Surrogate-model predictions

When Pb(111) on MgCO3(10−14) (calcite structure) is calculated with surrogate r²SCAN+rVV10 (remark: this method failed a lab check: a work of adhesion's change between two substrates), the interface separation energy is 0.33 J m⁻².
We ran surrogate r²SCAN+rVV10 on a film of OsSi(110) on Ge(110) and found that its work of separation per unit area is 2.6 J m⁻².
We ran surrogate r²SCAN+rVV10 on Ia-3 La2O3(110) on P-43m Cu3VSe4(110) and found that its work of separation per unit area is 1.05 J m⁻².
We ran surrogate r²SCAN+rVV10 on a film of Ta<sub>2</sub>B(101) on CuBSe<sub>2</sub>(110) (remark: this method failed a lab check: work of separation) and found that its work of separation per unit area is 2.44 J m⁻².
We ran surrogate r²SCAN+rVV10 on CoAl(110) on Li2CO3(001) (zabuyelite structure) (remark: this method failed a lab check: a work of adhesion's change between two substrates) and found that its interface separation energy is 0.37 J m⁻².
When a film of YMg(100) on Cd(10-11) is calculated with surrogate r²SCAN+rVV10, the work of separation per unit area is 2.23 J m⁻².
We ran surrogate r²SCAN+rVV10 on P213 RuSi(100) on P2/c MgWO4(010) and found that its work of separation per unit area is 0.93 J m⁻².
When a film of Ni<sub>2</sub>Si(101) on AgInS<sub>2</sub>(110) is calculated with surrogate r²SCAN+rVV10 (remark: this method failed a lab check: work of separation), the work of separation per unit area is 1.71 J m⁻².